Surrogate-model predictions

[ML-r²SCAN+rVV10] cubic Fe(110) on tetragonal TaO₂(100): interface separation energy = 2.37 J m-2
[ML-r²SCAN+rVV10] cubic HfRu(111) on hexagonal Ti(0001): interface separation energy = 5.16 J m-2
[ML-r²SCAN+rVV10] cubic YPt₃(100) on cubic GaSb(100) (remark: this method failed a lab check: work of separation): interface separation energy = 2.89 J m-2
[ML-r²SCAN+rVV10] Au(111)/YTaO₄(010) (remark: this method failed a lab check: a work of adhesion's change between two substrates): work of interfacial separation per unit area = 0.53 J m-2
[ML-r²SCAN+rVV10] F-43m LiZnP(110) on R-3c AlF3(10-14): interface separation energy = 0.9 J m-2
[ML-r²SCAN+rVV10] rhombohedral Bi₃Se₄(0001) on orthorhombic ZrSi(001): interface separation energy = 1.65 J m-2
[ML-r²SCAN+rVV10] Pm-3m ThRh3(100) on P4mm BaTiO3(100) (remark: this method failed a lab check: work of separation): interface separation energy = 2.93 J m-2
[ML-r²SCAN+rVV10] cubic Al(100) on cubic Y₂C₃(100): interface separation energy = 1.76 J m-2